Surrogate-model predictions

- SiC (space group P63mc), interstitial N diffusion, 4H, charge +2: ML-estimated r2SCAN rate-limiting migration barrier 2.17 eV
- Ge, interstitial Au in the -1 charge state, diamond-cubic: ML-estimated r2SCAN kinetic barrier to long-range diffusion 0.53 eV
- GeO2 (space group P3121), N interstitial, q = +1, α-quartz: surrogate r2SCAN energy barrier for diffusion (excluding formation) 1.38 eV
- monoclinic ZrO2, Ge_i in the -2 charge state: ML-predicted r2SCAN migration enthalpy 1.99 eV
- rhombohedral LiTaO3, Si_int carrying total charge +2: estimated r2SCAN kinetic barrier to long-range diffusion 1.72 eV
- HfO2 (space group P21/c), Y_i(+3), monoclinic: estimated r2SCAN diffusion barrier 2.44 eV
- ZnO, interstitial N atom in charge state -3, wurtzite: ML-estimated r2SCAN diffusion barrier 1.66 eV
- zinc-blende CdTe, Ge interstitial [0]: surrogate r2SCAN migration energy 0.6 eV